Q: What does ML-r2SCAN+rVV10 with HSE06 band edges give for the CuAlSe2(110)/Y6WO12(01-12) interface?
A: The valence offset (film less substrate) is 2.31 eV.

Q: What does ML-GW (G0W0@r2SCAN) give for SiO(SeO3) [Pna2_1]?
A: The estimated band gap is 7.59 eV.

Task: estimate the ML-r2SCAN and r2SCAN+rVV10 result for Cu2SnSiSe4 [P3_121].
Answer: electronic permittivity 10.8

Q: What does ML-r2SCAN give for YPd2Ca [Pnma]?
A: The estimated band gap is 0.00 eV.

Task: estimate the ML-r2SCAN result for Sc3TiN3(22-1) surface [Cm].
Answer: surface energy 1.51 J/m2

Q: What does ML-r2SCAN give for Y4SiGe3B4O20 [P-6]?
A: The static permittivity is 9.9.

Q: What does ML-r2SCAN with HSE06's shift give for amorphous Ta/Sn-doped P2O5 (11 cation % Ta and 6 cation % Sn) (remark: a learned potential made the glass; this method failed a lab check)?
A: The estimated Tauc gap is 5.31 eV.

Task: estimate the ML-r2SCAN+rVV10 with HSE06 band edges result for the Pd(110)/single-layer SnO contact (remark: this method failed a lab check).
Answer: electron barrier 2.19 eV

Q: What does ML-r2SCAN give for Ba2Co2Zn3 [C2/m]?
A: The plasma frequency is 2.36 eV.

Q: What does ML-r2SCAN+rVV10 give for amorphous Ti-Nb-Pb-La-O (cation ratio Ti:Nb:Pb:La = 37:31:22:10) (remark: a learned potential made the glass)?
A: The density is 5.53 g/cm³.

Task: estimate the ML-r2SCAN+U and HSE06 result for ScCuGaO4 [P4122].
Answer: static permittivity 13.6

Q: What does ML-r2SCAN+rVV10 with HSE06 band edges give for the ThCl4(001)/LaNbO4(110) interface?
A: The valence offset (film less substrate) is -0.58 eV.

Q: What does ML-r2SCAN+rVV10 give for a two-layer SnI2 slab (remark: this method failed a lab check)?
A: The work of separation is 0.186 J/m².

Q: What does ML-r2SCAN+D3 give for amorphous As4Te4S92 (remark: a learned potential made the glass)?
A: The formation energy is 0.03 eV/atom.

Q: What does ML-r2SCAN give for a-ZrO2 with an IrSc overlayer (remark: a learned potential made the glass; this method failed a lab check)?
A: The effective work function is 3.72 eV.

Task: estimate the ML-r2SCAN+rVV10 with HSE06 band edges result for the Zr(10-10)/single-layer MoTe2 contact (remark: this method failed a lab check).
Answer: electron barrier 0.71 eV

Q: What does an ML model of a dielectric-dependent hybrid with spin–orbit coupling give for the Ca0.5Pb0.5HfO3/AgNbO3 heterojunction, coherently strained to (001)-oriented SrTiO3 (remark: this method failed a lab check)?
A: The hole barrier from the first layer into the second is 0.35 eV.

Q: What does ML-r2SCAN+rVV10 give for Ag3La2AcS6 [C2/m]?
A: The energy of formation is -1.57 eV/atom.

Task: estimate the ML-r2SCAN result for a-HfSiO4 with a PdSb overlayer (remark: a learned potential made the glass; this method failed a lab check).
Answer: effective work function 4.86 eV

Q: What does ML-r2SCAN give for PdAu6Cu2 [P4_2/mnm]?
A: The bulk modulus is 160 GPa.

Q: What does ML-r2SCAN give for Fe13AlSn2 [I-4m2]?
A: The plasma frequency is 4.62 eV.

Task: estimate the ML-r2SCAN+rVV10, without spin-orbit coupling, over all directions result for NaAgC5O5·2H2O [Pbcm].
Answer: mean electron mass 3.5 m_e

Task: estimate the ML-r2SCAN+rVV10 result for amorphous IGZO (Zn:Ga:In = 62:19:19) (remark: a learned potential made the glass).
Answer: Young's modulus 97 GPa

Task: estimate the ML-r2SCAN result for LiMgSb [F-43m].
Answer: bulk modulus 39.6 GPa